Output of a DFT surrogate for known or invented materials (not calculations):

When Ca6Cu2Pb7 [C2/m, #12] is calculated with ML-r2SCAN, the width of hyperbolic range is 0.069 eV.
We ran ML-r2SCAN on LaPd3Si2 [C2/m, #12] and found that its width of hyperbolic range is 0.000 eV.
When Ca2GaSn6 [Amm2, #38] is calculated with ML-r2SCAN, the width of hyperbolic range is 0.000 eV.
When Sc6Zn23Fe2IrPd2 [P-3m1, #164] is calculated with ML-r2SCAN, the width of hyperbolic range is 0.000 eV.
When Ba3HfUPt13Au2 [P21/m, #11] is calculated with ML-r2SCAN, the width of hyperbolic range is 0.000 eV.
We ran ML-r2SCAN on CaLa7Cu4Si4 [Imm2, #44] and found that its width of hyperbolic range is 0.000 eV.
We ran ML-r2SCAN on ZrNbMo4 [C2/m, #12] and found that its width of hyperbolic range is 0.000 eV.
When SnMoIr2 [Pmmm] is calculated with ML-r2SCAN, the width of hyperbolic range is 0.000 eV.
When In5Co2P5Pt3 [P31m, #157] is calculated with ML-r2SCAN, the width of hyperbolic range is 0.000 eV.
When Ni3Pd7 [C2/m, #12] is calculated with ML-r2SCAN, the width of hyperbolic range is 0.000 eV.
When Sc2WP2 [P4/mbm] is calculated with ML-r2SCAN, the width of hyperbolic range is 0.000 eV.
When Zr2Pt4Bi3Sn [P-4m2, #115] is calculated with ML-r2SCAN+rVV10, the width of hyperbolic range is 0.000 eV.
When Au4Be3 [P4/mmm, #123] is calculated with ML-r2SCAN, the width of hyperbolic range is 0.000 eV.
We ran ML-r2SCAN on Y2Pd4ZnSi3 [P-4m2, #115] and found that its width of hyperbolic range is 0.000 eV.
When Nb4Mn6ZnGa [Pm, #6] is calculated with ML-r2SCAN, the width of hyperbolic range is 0.000 eV.
When Ba2NiRh2 [Immm, #71] is calculated with ML-r2SCAN, the width of hyperbolic range is 0.149 eV.
We ran ML-r2SCAN on La3CrPd [P21/m, #11] and found that its width of hyperbolic range is 0.000 eV.
When Pt4CuZn [Pmmm] is calculated with ML-r2SCAN, the width of hyperbolic range is 0.000 eV.
We ran ML-r2SCAN on Sr2NiIn3Al4 [P-4m2, #115] and found that its width of hyperbolic range is 0.000 eV.
When Ti2Mn3Si [P63/mmc] is calculated with ML-r2SCAN, the width of hyperbolic range is 0.000 eV.
We ran ML-r2SCAN on Sr2EuNi2P12 [Amm2] and found that its width of hyperbolic range is 0.000 eV.
When Ca2Sn2Zn3 [C2/m, #12] is calculated with ML-r2SCAN, the width of hyperbolic range is 0.001 eV.
When BaTa6In6 [P6/mmm, #191] is calculated with ML-r2SCAN, the width of hyperbolic range is 0.000 eV.
When CoCu2Au5 [C2/m, #12] is calculated with ML-r2SCAN, the width of hyperbolic range is 0.000 eV.
When Al2LaAs4 [Immm] is calculated with ML-r2SCAN, the width of hyperbolic range is 1.049 eV.
When Mg3Zn5GaPd4Au4 [P2/m] is calculated with ML-r2SCAN, the width of hyperbolic range is 0.000 eV.
When Ba2SrCaPd [P4/mmm, #123] is calculated with ML-r2SCAN, the width of hyperbolic range is 0.000 eV.
We ran ML-r2SCAN on La2MgZn4Si3 [P-4m2, #115] and found that its width of hyperbolic range is 0.000 eV.
We ran ML-r2SCAN on Sr2TiSn [P4/mmm, #123] and found that its width of hyperbolic range is 0.000 eV.
We ran ML-r2SCAN on Zr2Sc2TaGaNi18 [Pm] and found that its width of hyperbolic range is 0.000 eV.
When Ca3Y3Mg2Sc2Nb2 [P4/mmm, #123] is calculated with ML-r2SCAN, the width of hyperbolic range is 0.000 eV.
When YAu3Zr2 [Cmmm, #65] is calculated with ML-r2SCAN, the width of hyperbolic range is 0.000 eV.